Estimates for ideal, clean interfaces

| crystal | method | remark | ideal work of separation (W_sep) [J m-2] |
|---|---|---|---|
| cubic SrF2(111)/cubic Li2Te(111) junction | ML-predicted r2SCAN+rVV10 | - | 0.37 |
| β-PbF2(110)/spinel Mg2GeO4(110) junction | ML-predicted r2SCAN+rVV10 | - | 1.26 |
| hexagonal Zr(0001)/tetragonal HfO2(101) junction | ML-predicted r2SCAN+rVV10 | this method failed a lab check: work of separation | 2.15 |
| I4/mmm SnF4(001) on P4mm BaTiO3(100) | ML-predicted r2SCAN+rVV10 | - | 0.66 |
| fcc Ac(100)/cubic LaRu2(111) junction | ML-predicted r2SCAN+rVV10 | - | 2.23 |
| cubic LaH2(111)/chalcopyrite CaGeN2(110) junction | ML-predicted r2SCAN+rVV10 | this method failed a lab check: work of separation | 1.92 |
| P-AuBr(001)/cubic CdS(100) junction | ML-predicted r2SCAN+rVV10 | - | 0.32 |
| rock-salt NaI(100)/tetragonal RbAlF4(001) junction | ML-predicted r2SCAN+rVV10 | - | 0.14 |
| hcp Tl(10-10)/cubic ScPt(110) junction | ML-predicted r2SCAN+rVV10 | - | 1.4 |
| MAX-phase Ti2AlN(0001)/tetragonal TiAl3(112) junction | ML-predicted r2SCAN+rVV10 | - | 3.95 |
| perovskite Ti3AlC(111)/hexagonal La(0001) junction | ML-predicted r2SCAN+rVV10 | - | 3.16 |
| R-3m Sb(01-15) on P63/mmc Hf(10-10) | ML-predicted r2SCAN+rVV10 | - | 2.48 |